Estimates, from a fitted model

# ML-estimated Debye temperature [K]; ML-estimated heat of formation [eV/atom]; ML-estimated total thermal conductivity [W/(m K)]; ML-estimated volume per atom [Å³]
Zr0.35Pt0.65Cd2 (#227) | 206 -0.41 23.0 19.8
MnGa2Cl8 | 176 -1.4 1.16 27
Mn2Sb0.98Ge0.02 | 226 -0.10 4.64 17.9
La0.4Pr0.6 | 146 -0.06 8.6 36
DyAl7Pt2 | 395 -0.75 23.9 17.3
CsRu2As2 | 217 -0.47 8.0 24
NaSnFeF7 | 329 -2.7 1.86 13.8
KZn2Se3 | 206 -1.0 2.46 26
Nb4GeNi | 398 -0.33 11.8 16.2
BiOPrSeTe | 187 -1.6 1.02 26
S3I2N4 | 153 0.50 2.27 23
Be2Cu6As5 | 264 -0.11 23.8 14.8
CeAuAl | 206 -0.74 6.8 22
Ge0.8Ti0.2O2 | 682 -2.2 6.6 10.0
Sn0.5In0.5Bi2O4 | 261 -1.4 1.13 15.5
HfSiRh | 341 -1.1 9.9 15.6
DyCd2Cu | 229 -0.31 31.0 21
Ba3Mn2ZnPtO13 | 304 -1.9 1.64 14.5
Li2SiNi3 | 427 -0.38 38.1 11.6
Zn13Er | 348 -0.20 45.4 15.7
ErPdSb | 268 -1.2 2.68 23
CsP2Os2 | 235 -0.46 10.3 22
As2MoCo | 384 -0.32 13.1 14.9
NbIr8 | 397 -0.28 72 14.4
NbTaTiVB | 400 -0.40 23.0 14.5
CaIn2Rh (#63) | 234 -0.58 31.1 22
Nd7Te2Pt2 | 180 -1.1 3.19 29
Sr5Bi3 | 170 -1.0 1.09 38
TiFeIrTa | 335 -0.52 12.0 14.6
Co0.77Fe1.23CrGa | 418 -0.14 5.6 12.1
LuMgAu4 | 198 -0.64 37.4 18.3
YCu13 (#226) | 340 -0.08 85 13.0